# ML estimates (not first-principles results)

Within ML-HSE06 + SOC, an AlAs<sub>0.8125</sub>Sb<sub>0.1875</sub>/Ge<sub>0.875</sub>Sn<sub>0.125</sub> heterostructure on Si<sub>0.1875</sub>Ge<sub>0.8125</sub>(001) (remark: this method failed a lab check) is found to have a hole barrier from the first layer into the second of -1.1 eV.
Within ML-HSE06 + SOC, an Al<sub>0.6875</sub>Ga<sub>0.3125</sub>As/InP heterostructure on GaAs(001) (remark: this method failed a lab check) is found to have a hole barrier from the first layer into the second of -0.1 eV.
a Hg<sub>0.1875</sub>Mg<sub>0.8125</sub>S<sub>0.75</sub>Te<sub>0.25</sub>/In<sub>0.1875</sub>Ga<sub>0.8125</sub>As<sub>0.9375</sub>Sb<sub>0.0625</sub> heterostructure on InP(001) was studied in ML-HSE06 + SOC (remark: this method failed a lab check), where its hole barrier from the first layer into the second equals -1.2 eV.
an In<sub>0.5</sub>Ga<sub>0.5</sub>P/Al<sub>0.25</sub>Ga<sub>0.75</sub>As heterostructure on GaAs(001) was studied in ML-HSE06 + SOC (remark: this method failed a lab check), where its hole barrier from the first layer into the second equals -0.3 eV.
Within ML-HSE06 + SOC, an In<sub>0.0625</sub>Al<sub>0.9375</sub>N/In<sub>0.0625</sub>Al<sub>0.625</sub>Ga<sub>0.3125</sub>N heterostructure on GaN(0001) (remark: this method failed a lab check) is found to have a hole barrier from the first layer into the second of -0.2 eV.
Si0.71875Ge0.28125/Si0.28125Ge0.71875 on Si(001) was studied in ML-HSE06 + SOC (remark: this method failed a lab check), where its hole barrier from the first layer into the second equals -0.5 eV.
Within ML-HSE06 + SOC, an In<sub>0.6875</sub>Al<sub>0.3125</sub>As<sub>0.8125</sub>P<sub>0.1875</sub>/In<sub>0.8125</sub>Ga<sub>0.1875</sub>As<sub>0.5</sub>P<sub>0.5</sub> heterostructure on InP(001) (remark: this method failed a lab check) is found to have a hole barrier from the first layer into the second of 0.0 eV.
Within ML-HSE06 + SOC, an AlAs<sub>0.9375</sub>P<sub>0.0625</sub>/AlAs<sub>0.25</sub>N<sub>0.75</sub> heterostructure on In<sub>0.6875</sub>Al<sub>0.3125</sub>P(001) (remark: this method failed a lab check) is found to have a hole barrier from the first layer into the second of 0.8 eV.